Neural-network predictions for materials that may not exist (not simulated directly)

Sr2Ir4As3 (I-4m2), (100) surface / ML-r²SCAN / work function φ 3.8 eV
hexagonal Ru(10-10)/cubic BaTe(100) interface / ML-r2SCAN+rVV10 with HSE06 band edges (remark: this method failed a lab check) / n-type Schottky barrier height 0.3 eV
Ti5Si3(10−10) covered by La(001) / ML-r2SCAN+rVV10 (remark: this method failed a lab check) / W_sep 2.6 J/m2
Al4C2SeS (I-4), sulfur-site fluorine / ML-HSE (remark: further charges may be stable) / (+1/0) charge transition level above the VBM 2.2 eV
AlGaN2(0001)–VH2 interface / ML-r²SCAN / γ_int 0.5 J/m2
Y2MgGa2 (P4/mbm) / ML-r²SCAN / plasma frequency 3.3 eV
SiAsH (P3m1) / ML-r2SCAN+rVV10 / compression modulus 26 GPa
Sc2Zr2O7 (C2/m), (001) surface, from the bulk band edges / ML-HSE / VBM depth below vacuum 8.1 eV
UCo4Au (F-43m) / ML-r²SCAN / predicted band gap 0.0 eV
c-BN(110)–VNi2Ga interface / ML-r2SCAN with HSE06 band edges (remark: this method failed a lab check) / n-type Schottky barrier height 2.9 eV
tetragonal MoSi2(110)/cubic Ge(111) interface / ML-r2SCAN+rVV10 with HSE06 band edges (remark: this method failed a lab check) / n-type Schottky barrier height 0.7 eV
CuMgGaTe3 (Cm) / ML-r2SCAN+rVV10 / isotope-pure κph at T = 300 K, averaged over directions (BTE, r2SCAN) 8 W/(m K)
Y2FeRu2Rh3B2(101) (Pbam) / ML-r²SCAN / work function φ 3.6 eV
Rb3BiV2O8(01-11) (P-3m1) / ML-r²SCAN / γ_surf 0.3 J/m2
Sn2CuSb (Amm2) / ML-r2SCAN+rVV10 / compression modulus 63 GPa
Fr2SbF8 (C2/m) / ML-r²SCAN / shear modulus G 5 GPa